Estimates, from a fitted model

Columns: ML-estimated C12 [gigapascals]; ML-estimated Debye temperature [K]
Hf0.6Y0.4O1.909 (hafnium yttrium oxide) | 103 500
intermetallic V0.1Mo0.9 | 157 450
K4NaPt2Cl13 (potassium sodium platinum chloride) | 12.0 170
Na0.25Cs0.75Br | 9.4 150
CaCo2 | 62 320
Mo5GeB2 | 163 480
AlBPd2 | 147 340
intermetallic MoNbTi | 133 340
BaNaF3 (barium sodium fluoride) | 31.0 350
intermetallic Rh0.66Co0.34 | 159 450
K0.08Li0.92Cl (potassium lithium chloride) | 19.8 380
Zr0.5Sc0.5O1.9091 (zirconium scandium oxide) | 117 640
intermetallic Fe0.8Co0.2Ni | 124 430
Co0.12Ru0.88Si | 148 510
Y2Pb2O7 | 105 410
intermetallic Rh0.97Au0.03 | 186 460